The In self-interstitial (Inᵢ) in H₇In₂NaRu in P6₃/mmc was studied in ML-HSE06 (remark: further charges may be stable), where its (0/+1) level relative to the valence band maximum equals 2.4 eV.
the LaScO₃–BaₓCa₁₋ₓSnO₃ (x = 0.5) heterointerface, strained to NdScO₃ (001) was studied in an ML model of a dielectric-dependent hybrid+SOC (remark: this method failed a lab check), where its CBM of Ba₀.₅Ca₀.₅SnO₃ relative to LaScO₃ equals -2.9 eV.
HfIrLa in P4/nmm was studied in ML-r2SCAN, where its predicted energy band gap equals 0.0 eV.
Within ML-HSE06+SOC, Ge0.875Sn0.125/Si0.125Ge0.75Sn0.125 on GaAs(110) (remark: this method failed a lab check) is found to have a CBM of Si₀.₁₂₅Ge₀.₇₅Sn₀.₁₂₅ relative to Ge₀.₈₇₅Sn₀.₁₂₅ of 0.1 eV.
Within ML-r2SCAN, a neutral Zr vacancy defect (Vac_Zr) in Ba₂HfO₆Zr in Fm3̄m (μ_Zr at the Zr-rich limit) is found to have a formation enthalpy of 16.2 eV.
Chevrel-phase lanthanum molybdenum sulfide was studied in ML-r2SCAN (remark: without LO-TO splitting), where its top zone-centre optical mode equals 429 1/cm.
Within ML-r2SCAN, AlGeO₅Y in C2/c is found to have a static relative permittivity of 13.
Mg3Te2Se in Cmc21 was studied in ML-r2SCAN+rVV10, where its hole effective mass m_h* equals 1.3 m0.
Within ML-r2SCAN+rVV10, amorphous Sn51Si26Au17Al6 oxide (remark: a learned potential made the glass) is found to have a modulus of elasticity in tension of 90 GPa.
Within ML-r2SCAN, B₄Ni₄Ta₃W in Pmn2₁ is found to have an E_f of -0.6 eV atom⁻¹.
Within ML-r2SCAN+U, the (001) face of MoO₃ (molybdenum trioxide) in P4/ncc is found to have a surface energy of 0.2 J/m2.
Within ML-HSE06, Cu₃MgO₁₆P₄Ra₂ in C2/c is found to have an ε_inf of 3.0.